Surrogate-model predictions

## 4H-SiC, silver replacing a silicon atom next to a phosphorus atom occupying a silicon site
ML-predicted HSE06 results
binding energy (positive if they attract) (Ag_Si(-2) + P_Si(+1) → Ag_Si–P_Si(-1)): 1.06 eV

## AlN, mobile interstitial Ta with charge +3, wurtzite
estimated r2SCAN results
long-range migration barrier: 1.75 eV

## zinc-blende ZnS, Ga_Zn-Zr_Zn pair
estimated HSE06 results
binding energy (positive if they attract) (Ga_Zn(+1) + Zr_Zn(0) → Ga_Zn–Zr_Zn(+1)): 0.23 eV

## bixbyite In2O3 (space group Ia-3), Na_In-H_i complex
estimated HSE06 results
stabilization energy of the pair in Na_In(-2) + H_i(+1) → Na_In–H_i(-1): 1.39 eV

## AlAs (space group F-43m), vacancy-assisted C on As sites (with V_As) in the +2 charge state, zinc-blende
surrogate r2SCAN results
long-range migration barrier: 2.36 eV

## zinc-blende GaSb (space group F-43m), complex of nitrogen on the antimony site and an extra, interstitial manganese atom
ML-HSE06 results
binding energy of the complex formed via N_Sb(0) + Mn_i(0) → N_Sb–Mn_i(0): 0.49 eV

## zinc-blende Si0.5Ge0.5 (space group F-43m, #216), substitutional tin on the germanium site adjacent to substitutional vanadium on the silicon site, an ordered alloy
ML-estimated HSE06 results
binding energy (positive if they attract) (Fermi level at the valence band's top): 0.25 eV

## wurtzite BeO, interstitial H atom and As at a site normally held by O on neighbouring sites
surrogate HSE06 results
remark: shallow levels aren't counted
+2/+1 level relative to the VBM: 1.74 eV

## Hf0.5Zr0.5O2 in hafnia's polar orthorhombic form, with Hf and Zr in alternate (001) planes, Ga on Zr's site next to interstitial K
ML-HSE06 results
energy released by the reaction Ga_Zr(0) + K_i(+1) → Ga_Zr–K_i(+1): 0.5 eV

## zinc-blende GaP, complex of Ga in place of one P atom and a Ga vacancy
ML-HSE06 results
pair binding energy (Ga_P(0) + v_Ga(-1) → Ga_P–v_Ga(-1)): 2.43 eV

## monoclinic ZrO2, F replacing an O atom next to a Na_i interstitial
ML-predicted HSE06 results
binding energy (positive if they attract) (F_O(+1) + Na_i(+1) → F_O–Na_i(+2)): -0.13 eV

## rock-salt MgO, Na_Mg-Co_i complex
estimated HSE06 results
charge-conserving binding energy for Na_Mg(-1) + Co_i(-1) → Na_Mg–Co_i(-2): -0.11 eV

## HfSiO4 (space group I41/amd), Mn migration by the interstitial mechanism, zircon-type, charge +3
ML-HSE06 results
migration energy: 0.64 eV

## Al2O3 (space group R-3c), C on Al moving with a neighbouring V_Al in the -2 charge state, corundum
ML-estimated HSE06 results
migration energy: 2.53 eV

## quartz (SiO2) (space group P3221), Cd_Si-Y_Si pair
ML-predicted HSE06 results
remark: shallow levels aren't counted
+1/0 thermodynamic level (from VBM): 1.2 eV

## monoclinic HfO2 (space group P21/c), interstitial F next to interstitial Li
ML-estimated HSE06 results
remark: shallow levels aren't counted
+1/0 ionization level above the VBM: 1.04 eV